Crystal; Space group; Functional; Remark; Result
Ti2AlN–SiGe(110) interface; -; ML-DFT (r2SCAN); -; interfacial energy -0.30 J m-2
tetragonal Ir5Ag3; P4/mmm, #123; ML-DFT (r2SCAN); -; estimated energy band gap 0.00 eV
(10-11) rhombohedral Sr2Ru2Rh15 surface; R-3m, #166; ML-DFT (r2SCAN); -; ΔE_H* (r2SCAN) -0.83 eV
tetragonal SrInAlO4; P4/nbm, #125; ML-r2SCAN+rVV10, without spin-orbit coupling, averaged at 300 K, over all directions; -; average hole effective mass 2.19 m_0
Bi2Se3 monolayer/Os(0001) interface; -; ML-r2SCAN+rVV10; -; unrelaxed work of adhesion 2.55 J m-2
amorphous (Ga2O3)0.267(In2O3)0.208(Al2O3)0.192(ZnO)0.333; -; ML-r2SCAN+rVV10; a learned potential made the glass; modulus of elasticity in tension 110 GPa
tetragonal V5Ru2; P41212, #92; ML-DFT (r2SCAN); -; bulk elastic modulus 241 GPa
trigonal CeGeBO5; P31, #144; ML-hybrid DFT (HSE06); -; ion-clamped dielectric constant 3.35